Machine-learning estimates, not calculations

GaAs [F-43m], migration of interstitial Sc, zinc-blende, charge +1 / surrogate r2SCAN / migration barrier 1.49 eV